{"formula": "monolayer ZrNCl/TaSe2", "xc": "ML-r²SCAN+rVV10", "energy per unit area to separate the interface into unrelaxed slabs [J/m²]": 0.23}
{"formula": "monolayer SnSe on TiS2", "xc": "ML-r²SCAN+rVV10", "energy per unit area to separate the interface into unrelaxed slabs [J/m²]": 0.41}
{"formula": "monolayer MoSSe (Se side down)/As(0001)", "xc": "ML-r²SCAN+rVV10", "energy per unit area to separate the interface into unrelaxed slabs [J/m²]": 0.26}
{"formula": "monolayer WSSe (S side down)/NiAl(110)", "xc": "ML-r²SCAN+rVV10", "energy per unit area to separate the interface into unrelaxed slabs [J/m²]": 0.65}
{"formula": "monolayer TiS3/Rh(110)", "xc": "ML-r²SCAN+rVV10", "energy per unit area to separate the interface into unrelaxed slabs [J/m²]": 3.07}
{"formula": "monolayer ZrS2/Ta2Se", "xc": "ML-r²SCAN+rVV10", "energy per unit area to separate the interface into unrelaxed slabs [J/m²]": 0.43}
{"formula": "monolayer GaTe/RhTe2", "xc": "ML-r²SCAN+rVV10", "energy per unit area to separate the interface into unrelaxed slabs [J/m²]": 0.28}
{"formula": "monolayer antimonene on Ni(111)", "xc": "ML-r²SCAN+rVV10", "energy per unit area to separate the interface into unrelaxed slabs [J/m²]": 1.63}
{"formula": "monolayer ZrNCl on Zn(0001)", "xc": "ML-r²SCAN+rVV10", "energy per unit area to separate the interface into unrelaxed slabs [J/m²]": 0.31}
{"formula": "monolayer Bi2Se3/Ca2N", "xc": "ML-r²SCAN+rVV10", "energy per unit area to separate the interface into unrelaxed slabs [J/m²]": 2.79}
{"formula": "monolayer phosphorene/ZrSiS", "xc": "ML-r²SCAN+rVV10", "energy per unit area to separate the interface into unrelaxed slabs [J/m²]": 0.31}
{"formula": "monolayer PdSe2/AuAl2(111)", "xc": "ML-r²SCAN+rVV10", "energy per unit area to separate the interface into unrelaxed slabs [J/m²]": 2.08}
{"formula": "monolayer antimonene on Mg(10-10)", "xc": "ML-r²SCAN+rVV10", "energy per unit area to separate the interface into unrelaxed slabs [J/m²]": 0.63}
{"formula": "monolayer MoSi2N4/Ag(110)", "xc": "ML-r²SCAN+rVV10", "energy per unit area to separate the interface into unrelaxed slabs [J/m²]": 0.43}
{"formula": "monolayer Bi2Se3/ZrSiSe", "xc": "ML-r²SCAN+rVV10", "energy per unit area to separate the interface into unrelaxed slabs [J/m²]": 0.29}
{"formula": "monolayer SnS2/VSe2", "xc": "ML-r²SCAN+rVV10", "energy per unit area to separate the interface into unrelaxed slabs [J/m²]": 0.24}
{"formula": "monolayer SnS/HfSiS", "xc": "ML-r²SCAN+rVV10", "energy per unit area to separate the interface into unrelaxed slabs [J/m²]": 0.35}
{"formula": "monolayer WS2/NbSe2", "xc": "ML-r²SCAN+rVV10", "energy per unit area to separate the interface into unrelaxed slabs [J/m²]": 0.30}
{"formula": "monolayer MoSi2N4/CoSi2(111)", "xc": "ML-r²SCAN+rVV10", "energy per unit area to separate the interface into unrelaxed slabs [J/m²]": 0.34}
{"formula": "monolayer MoSSe (S side down)/Ni(100)", "xc": "ML-r²SCAN+rVV10", "energy per unit area to separate the interface into unrelaxed slabs [J/m²]": 1.79}
{"formula": "monolayer PtS2/Ta(110)", "xc": "ML-r²SCAN+rVV10", "energy per unit area to separate the interface into unrelaxed slabs [J/m²]": 5.37}
{"formula": "monolayer MoSSe (Se side down) on Ti2CCl2", "xc": "ML-r²SCAN+rVV10", "energy per unit area to separate the interface into unrelaxed slabs [J/m²]": 0.29}
{"formula": "monolayer α-In2Se3 (tetrahedral In down)/Au(100)", "xc": "ML-r²SCAN+rVV10", "energy per unit area to separate the interface into unrelaxed slabs [J/m²]": 0.57}
{"formula": "monolayer BiOBr/Ni(100)", "xc": "ML-r²SCAN+rVV10", "energy per unit area to separate the interface into unrelaxed slabs [J/m²]": 0.70}
{"formula": "monolayer SnSe/Y(0001)", "xc": "ML-r²SCAN+rVV10", "energy per unit area to separate the interface into unrelaxed slabs [J/m²]": 3.91}
{"formula": "monolayer BiOI/Ga(010)", "xc": "ML-r²SCAN+rVV10", "energy per unit area to separate the interface into unrelaxed slabs [J/m²]": 0.26}
{"formula": "monolayer GeS/Ag(111)", "xc": "ML-r²SCAN+rVV10", "energy per unit area to separate the interface into unrelaxed slabs [J/m²]": 0.81}
{"formula": "monolayer SnO/Ti3C2Cl2", "xc": "ML-r²SCAN+rVV10", "energy per unit area to separate the interface into unrelaxed slabs [J/m²]": 0.19}
{"formula": "monolayer GaSe/TaS2", "xc": "ML-r²SCAN+rVV10", "energy per unit area to separate the interface into unrelaxed slabs [J/m²]": 0.26}
{"formula": "monolayer WS2 on In(101)", "xc": "ML-r²SCAN+rVV10", "energy per unit area to separate the interface into unrelaxed slabs [J/m²]": 0.40}
{"formula": "monolayer WS2 on Cu(110)", "xc": "ML-r²SCAN+rVV10", "energy per unit area to separate the interface into unrelaxed slabs [J/m²]": 0.97}
{"formula": "monolayer GaSe on VTe2", "xc": "ML-r²SCAN+rVV10", "energy per unit area to separate the interface into unrelaxed slabs [J/m²]": 0.25}